Surrogate-model predictions for possibly hypothetical materials (not calculations)

When Sr3V4Pd4O21 (C2/c) is calculated with ML-DFT (r2SCAN), the electron effective mass along the c axis is 2.7 m0. We ran ML-r2SCAN+rVV10 on Bi3 Cl26 Cs4 K6 Li3 Se2 (No. 148) and found that its electron effective mass along the c axis is 5 m0. When Be1 F6 Li4 (No. 1) is calculated with ML-DFT (r2SCAN), the electron effective mass along the c axis is 0.7 m0. When Cs3Tl6Cu2Ni4F27 (P1) is calculated with ML-r2SCAN+U, the electron effective mass along the c axis is 5 m0. We ran ML-r2SCAN+U+rVV10 on Br5 Mo1 Rb2 Se1 (No. 107) and found that its electron effective mass along the c axis is 1.3 m0. When F8 Li1 Tl1 Y2 (No. 63) is calculated with ML-DFT (r2SCAN), the electron effective mass along the c axis is 1.3 m0. When Ba9Ca6Sc5Sb9P6 (P-1) is calculated with ML-r2SCAN+rVV10, the electron effective mass along the c axis is 1.4 m0. When Co2 O24 P6 Ti3 V1 (No. 146) is calculated with ML-r2SCAN+U, the electron effective mass along the c axis is 21 m0.